# Machine-learning estimates

When a hexagonal NbSi2 (10-10)/rhombohedral MgPdF6 (21-3-2) stack is calculated with ML-r²SCAN+rVV10 with HSE06 band edges (remark: this method failed a lab check), the electron barrier is 0.75 eV. We ran ML-r²SCAN+rVV10 with HSE06 band edges on a fcc Ag (110)/orthorhombic Sc2Se3 (001) stack (remark: this method failed a lab check) and found that its electron barrier is 0.26 eV. When a tetragonal Ta3B2 (100)/chalcopyrite AgGaTe2 (101) stack is calculated with ML-r²SCAN+rVV10 with HSE06 band edges (remark: this method failed a lab check), the electron barrier is 0.50 eV. We ran ML-r²SCAN+rVV10 with HSE06 band edges on Fm-3m NbC(100) on F-43m ZnS(110), fit 2 (remark: this method failed a lab check) and found that its electron barrier is 1.44 eV. When a cubic TiRu (100)/zinc-blende BeTe (110) stack is calculated with ML-r²SCAN+rVV10 with HSE06 band edges (remark: this method failed a lab check), the electron barrier is 1.38 eV. We ran ML-r²SCAN+rVV10 with HSE06 band edges on a pyrite-type PdAs2 (110)/tetragonal LaOF (100) stack, fit 4 (remark: this method failed a lab check) and found that its electron barrier is 3.48 eV. When I4/mmm MoSi2(101) on F-43m GaAs(110) is calculated with ML-r²SCAN+rVV10 with HSE06 band edges (remark: this method failed a lab check), the electron barrier is 0.47 eV. We ran ML-r²SCAN+rVV10 with HSE06 band edges on P63/mmc CrSb(10-11) on Ibam SiS2(100), fit 3 (remark: this method failed a lab check) and found that its electron barrier is 1.25 eV. We ran ML-r²SCAN+rVV10 with HSE06 band edges on a rhombohedral Bi (01-12)/monoclinic ScTaO4 (110) stack (remark: this method failed a lab check) and found that its electron barrier is 1.87 eV. When a δ-NbN (100)/orthorhombic Ag2SO4 (111) stack, fit 4 is calculated with ML-r²SCAN+rVV10 with HSE06 band edges (remark: this method failed a lab check), the electron barrier is 0.49 eV. We ran ML-r²SCAN+rVV10 with HSE06 band edges on a TaN (10-10) (P-6m2)/monoclinic MnPS3 (001) stack (remark: this method failed a lab check) and found that its electron barrier is 1.72 eV. We ran ML-r²SCAN+rVV10 with HSE06 band edges on a hexagonal MoN (10-10)/α-GaGeTe (0001) stack (remark: this method failed a lab check) and found that its electron barrier is 0.25 eV. When a fcc Pt (110)/monoclinic ZrSe3 (001) stack is calculated with ML-r²SCAN+rVV10 with HSE06 band edges (remark: this method failed a lab check), the electron barrier is 0.16 eV. When a cubic PdCu3 (100)/trigonal Ge2Sb2Te5 (0001) stack is calculated with ML-r²SCAN+rVV10 with HSE06 band edges (remark: this method failed a lab check), the electron barrier is 0.04 eV. When a cubic LaPt2 (110)/orthorhombic SnS (100) stack is calculated with ML-r²SCAN+rVV10 with HSE06 band edges (remark: this method failed a lab check), the electron barrier is 0.32 eV. When a cubic LaCd (110)/α-BaCu2S2 (100) stack is calculated with ML-r²SCAN+rVV10 with HSE06 band edges (remark: this method failed a lab check), the electron barrier is 0.76 eV. When a hexagonal Mg (0001)/tetragonal GeO2 (100) stack is calculated with ML-r²SCAN+rVV10 with HSE06 band edges (remark: this method failed a lab check), the electron barrier is -0.28 eV. We ran ML-r²SCAN+rVV10 with HSE06 band edges on an orthorhombic NiSi (001)/tetragonal NiSi3P4 (100) stack (remark: this method failed a lab check) and found that its electron barrier is 0.62 eV. We ran ML-r²SCAN+rVV10 with HSE06 band edges on I4/mmm Gd2BiO2(101) on R-3m Bi2GeTe4(0001) (remark: this method failed a lab check; 4f levels left out) and found that its electron barrier is -0.51 eV. We ran ML-r²SCAN+rVV10 with HSE06 band edges on a cubic TaIr3 (111)/cubic HfO2 (110) stack (remark: this method failed a lab check) and found that its electron barrier is 1.94 eV. When a body-centered tetragonal In (110)/tetragonal BaCu2O2 (001) stack is calculated with ML-r²SCAN+rVV10 with HSE06 band edges (remark: this method failed a lab check), the electron barrier is 0.97 eV. When a cubic Mo3Si (111)/rhombohedral Al4C3 (0001) stack is calculated with ML-r²SCAN+rVV10 with HSE06 band edges (remark: this method failed a lab check), the electron barrier is 0.66 eV. When a cubic Mo3Si (100)/cubic ScPtSb (110) stack is calculated with ML-r²SCAN+rVV10 with HSE06 band edges (remark: this method failed a lab check), the electron barrier is 0.85 eV. We ran ML-r²SCAN+rVV10 with HSE06 band edges on P63/mmc Cr2AlC(0001) on R-3m CaCN2(01-12) (remark: this method failed a lab check) and found that its electron barrier is 1.86 eV.